Surrogate-model predictions

With ML-r2SCAN+rVV10, we obtain for P2/c YTaO4(001) with a P6_3/mmc Ti2InN(0001) overlayer (remark: this method failed a lab check: work of separation) an interface separation energy of 2.59 J/m².
With ML-r2SCAN+rVV10, we obtain for P63/mmc Co(10-10) on P-3m1 MgBr2(0001) (remark: this method failed a lab check: work of separation) an interface separation energy of 0.23 J/m².
Calculations on C2/m CuAl(10-1) with an Im-3m V(110) overlayer with ML-r2SCAN+rVV10 yield an interface separation energy of 3.61 J/m².
Calculations on F-43m CdSe(110) with a Pmn2_1 Cu2ZnSiS4(010) overlayer with ML-r2SCAN+rVV10 yield an interface separation energy of 0.58 J/m².
Calculations on P6_3mc CdS(10-10) with a P6_3/m Nb3S4(11-20) overlayer with ML-r2SCAN+rVV10 (remark: this method failed a lab check: work of separation) yield an interface separation energy of 0.7 J/m².
Calculations on Cmcm InBr(010) with a P-3m1 MgCl2(0001) overlayer with ML-r2SCAN+rVV10 yield an interface separation energy of 0.2 J/m².
Calculations on Sn(100) on MgF2(101) (rutile structure) with ML-r2SCAN+rVV10 (remark: this method failed a lab check: a work of adhesion's change between two substrates) yield a work of interfacial separation per unit area of 0.3 J/m².
With ML-r2SCAN+rVV10, we obtain for P-6m2 NbN(10-10) on Pm-3m FeRh(110) an interface separation energy of 3.23 J/m².